# Surrogate-model predictions for possibly hypothetical materials (not simulated directly)

With ML-r²SCAN+rVV10, we obtain for the LiBr(100)/AgLaOS(001) interface, lattice match 4 (remark: this method failed a lab check) a work of separation of 0.62 J/m².

Calculations on CuFe$_{2}$La$_{5}$ in No. 140 with ML-r²SCAN yield a plasma frequency of 2.04 eV.

With an ML model of the study of adsorption in HSE06+D4 (starting from r²SCAN's structures), we obtain for a Mn$_{5}$Co$_{3}$(20$\bar{1}$) slab in No. 15 an adsorption energy of H by HSE06+D4 of -0.87 eV.

Calculations on Y4TiSb5 in Pmmn with ML-r²SCAN+rVV10 yield a predicted band gap of 0.00 eV.

With ML-r²SCAN, we obtain for V$_{2}$Nb$_{3}$TaSb$_{2}$O$_{20}$ in No. 14 a mean lattice thermal conductivity with one isotope of each element at 300 K by the Boltzmann equation in r2SCAN of 3.06 W/(m K).

With ML-r²SCAN+rVV10 with HSE06 band edges, we obtain for Fm-3m CdF2(111) on Fm-3m SrF2(111) a valence offset (film less substrate) of 0.45 eV.

With ML-r²SCAN, we obtain for PtMo$_{3}$Ta$_{4}$C$_{6}$ in No. 187 a bulk modulus of 321 GPa.

Calculations on Ga$_{6}$Zn$_{2}$Si$_{2}$AsP$_{9}$ in No. 4 (temperature: 300) with ML-r²SCAN yield a mean lattice thermal conductivity with one isotope of each element at 300 K by the Boltzmann equation in r2SCAN of 37 W/(m K).

Calculations on a film of largely disordered La$_{3}$Cu on a-SiO$_{2}$ with ML-r²SCAN (remark: a learned potential made the glass; this method failed a lab check) yield an effective work function of 3.09 eV.

With ML-r²SCAN+D3, we obtain for melt-quenched amorphous tellurium-selenium (11 at.% Te and 89 at.% Se) (remark: a learned potential made the glass) a formation energy of 0.09 eV/atom.

Calculations on single-layer PdS$_{2}$/PtTe with ML-r²SCAN+rVV10 with HSE06 band edges (remark: this method failed a lab check) yield an electron barrier of 0.83 eV.

With ML-r²SCAN, we obtain for Li2Ti4N5 in P-3m1 a bulk modulus of 179 GPa.

Calculations on amorphous YO2 on 4H-SiC with ML-r²SCAN with hybrid band edges (remark: a learned potential made the glass; this method failed a lab check) yield an electron barrier of 0.10 eV.

With ML-r²SCAN, we obtain for Cs2HgIr2PbF12 in P1 a mean electron effective mass of 3.4 electron masses.

With ML-r²SCAN, we obtain for melt-quenched amorphous iron-silicon-boron (48 at.% Fe, 30 at.% Si and 22 at.% B) (remark: a learned potential made the glass) a density of 6.07 g/cm³.

Calculations on V$_\text{P}$ in SnZnAsP in No. 24 with ML-HSE06 (remark: further charges may be stable) yield a transition level above valence band (+1/0) of 0.43 eV.